| Formula | Space group | Functional | low-frequency dielectric constant |
|---|---|---|---|
| BaSr2NdScO6 | No. 167 | ML-r2SCAN | 25.1 |
| Ba2Na2Ge5O13 | No. 62 | ML-r2SCAN | 8.2 |
| Sr6In2Te3S9 | P2/m | ML-r²SCAN and r²SCAN+rVV10 | 14.0 |
| NaSiAsTe | No. 29 | ML-r2SCAN | 11.0 |
| In3SiAg3Ge2S12 | No. 82 | ML-r²SCAN+rVV10 | 9.5 |
| YNdCuTiO6 | No. 4 | ML-r²SCAN+U, with HSE06's ε∞ | 29.1 |
| Mg6Fe5B2Se4O26 | C2/c | ML-r²SCAN+U and HSE06 | 9.0 |
| Mn2Co2HO9 | No. 34 | ML-r²SCAN+U and HSE06 | 12.9 |
| Sr3CaZn2O6 | No. 15 | ML-r²SCAN0 | 13.0 |
| C16H32N4O8S2 | P-1 | ML-HSE06 | 4.00 |
| Na2Sr2MoO6 | No. 12 | ML-r2SCAN | 14.6 |
| Cs3K3Ge2O6F2 | P1 | ML-r2SCAN | 8.6 |
| Mn3OF5 | C2/m | ML-r²SCAN+U and HSE06 | 8.4 |
| BiCoO3 | No. 12 | ML-r²SCAN+U | 29.1 |
| Li4Ni3Hg(PO4)4 | Pm | ML-r²SCAN+U, with HSE06's ε∞ | 8.5 |
| Hf2Ti3GeO12 | No. 189 | ML-r2SCAN | 43.7 |